| Crystal | Symmetry | Case | Method | Remark | Result |
|---|---|---|---|---|---|
| AgSbTeO$_{6}$ | P-31c | - | ML-DFT (r2SCAN) | - | r2SCAN-BTE orientationally averaged lattice thermal conductivity at 300 K in the isotopically pure limit 4.0 W/(m K) |
| Sr$_{2}$Zn$_{2}$O$_{2}$SeS | P3m1 | Li atom occupying a Zn lattice site (LiZn) | ML-r2SCAN with HSE06 band edges | further charges may be stable | transition level ε(-1/0) measured from the VBM 0.43 eV |
| Hf4GaGe7 | I-4m2 | - | ML-DFT (r2SCAN) | - | bulk elastic modulus 122 GPa |
| CuGe$_{35}$N$_{36}$ | Pmmm | neutral N monovacancy (VN), N-rich chemical potentials | ML-DFT (r2SCAN) | - | E$_{form}$ 0.38 eV |